Estimated by a model fitted to DFT

[ML-r²SCAN+rVV10] orthorhombic Cr3C2 (101)/tetragonal V3B2 (100): work of separation = 5.35 J/m^2
[ML-r²SCAN+rVV10] I41/amd NbBO4(100) on Immm Rb2PtS2(011): work of separation = 0.54 J/m^2
[ML-r²SCAN+rVV10] CsCl-type YbIn (110)/cubic ZrMo2 (111): work of separation = 3.23 J/m^2
[ML-r²SCAN+rVV10] Pnma Nb2C(100) on Cmcm VB(010): work of separation = 4.88 J/m^2